Wherever a method is named below, the value is a machine-learned estimate of what it would give, not a calculation or measurement. Some random noise has been added.

[ML-r2SCAN] The work of separation after relaxation for the Nb(110)/polar orthorhombic hafnia-type ZrO2(100) stack with 1.2e15 O atoms per square centimetre between the layers (remark: not checked against measurements) is about 1.2 J/m2.
Property: work of separation (relaxed, with the impurity staying on whichever surface gives the lower energy); system: Ag(111) deposited over 0.55 ML of S on Ti5Si3(10-10) (Mn5Si3 structure) (remark: this method has passed no lab check, and failed one on pairs that react); ML-r2SCAN+rVV10 value: about 0.8 J/m².
In this work, the work of adhesion (energy per area to part the interface into relaxed surfaces, leaving the impurity where the energy is lower) for the NiAl(110)-on-rock salt-type ZrC(001) interface carrying 7.5 Zr atoms per square nanometre (remark: this method has passed no lab check, and failed one on pairs that react) at the ML-r2SCAN+rVV10 level is 3.0 J/m2.
Turning to Au(111)/BaO(001) (rock salt structure) with an amount of B equivalent to 1/4 ML between film and substrate (remark: not checked against measurements), the ML-r2SCAN relaxed separation work amounts to 1.7 J/m².
At the ML-r2SCAN+rVV10 level, the relaxed work of separation for the Zr(0001)/Hf-ended aluminium diboride-type HfB2(0001) boundary decorated with O impurities at 1.3e15 cm⁻² (remark: this method has passed no lab check, and failed one on pairs that react) is about 3.0 J/m2.
In the ML-r2SCAN description of Ag(111) on rock salt-type TaN(001) with O at 10.4 atoms per nm² between them (remark: not checked against measurements), the separation energy per unit area (after relaxation, impurity kept on the side that minimizes the energy) is about 0.6 J/m2.
Within ML-r2SCAN+rVV10, the relaxed separation energy per unit area for TiAl(101)/YF3(010) (β-YF3 structure) with 9.0e14 atoms/cm² of Ti between film and substrate (remark: this method failed a lab check: a work of adhesion's change between two substrates) comes to 1.1 J/m².
System: Ru(0001)/rock salt-type MgO(001) with S at a dose of 8.0e14 cm^-2 between film and substrate (remark: not checked against measurements); functional: ML-r2SCAN; separation energy per unit area (after relaxation, impurity kept on the side that minimizes the energy): about 0.1 J/m2.
Evaluating the film-substrate work of separation (including relaxation, with the impurity remaining on the surface where it is more stable) for Pt(111) in contact with CeO2(111) (fluorite structure) across an interface containing 6.7 atoms/nm² of S (remark: this method failed a lab check: a work of adhesion's change between two substrates) with ML-r2SCAN+rVV10 gives 0.5 J/m².
With ML-r2SCAN, the relaxed work of separation (impurity left on the energetically preferred surface) for the TiN(001)/rock salt-type TaN(001) boundary decorated with 9.1 atoms/nm² of Cl (remark: not checked against measurements) is 0.6 J/m2.
For the Ba(110)/MgSiN2(100) (β-NaFeO2 structure) boundary decorated with 4.2 Al atoms per square nanometre (remark: not checked against measurements), ML-r2SCAN gives the relaxed film-substrate work of separation as 1.0 J/m².
In this work, the relaxed work of separation for Ir(001) on ZrO2-ended cubic perovskite-type BaZrO3(001) with an amount of Al equivalent to 0.89 ML trapped beneath the film (remark: not checked against measurements) at the ML-r2SCAN level is about 1.3 J/m².
Within ML-r2SCAN+rVV10, the work of adhesion (energy per area to part the interface into relaxed surfaces, leaving the impurity where the energy is lower) for the Ag(001)/β-gallia-type Ga2O3(100) junction incorporating 5.7e14 atoms/cm² of Zr (remark: this method failed a lab check: a work of adhesion's change between two substrates) comes to 1.75 J/m2.
The ML-r2SCAN functional places the relaxed separation work for a film of Ag(111) on rutile-type TiO2(110) with 7.8 atoms/nm² of Mn at the interface (remark: not checked against measurements) at 1.4 J/m².
